Learned estimates of DFT results.

formula & symmetry & system & functional & remark & result \\
\hline
H impurity in Ag at T = 550 K & - & - & ML-r2SCAN & - & free energy of grain boundary segregation 0.00 eV \\
a-Hf–In–Si (62 at.% Hf, 17 at.% In and 21 at.% Si) & - & - & ML-r2SCAN+rVV10 & a learned potential made the glass & formation energy -0.28 eV per atom \\
monoclinic In2Sr7Ba7K4O19 & P2_1/m, No. 11 & - & ML-r2SCAN & - & shear modulus 36.2 GPa \\
monoclinic strontium arsenide & C2/m, No. 12 & evaluated at temperature T = 300 K & ML-r2SCAN+rVV10 & - & phonon thermal conductivity of the isotopically pure crystal 1.12 W m-1 K-1 \\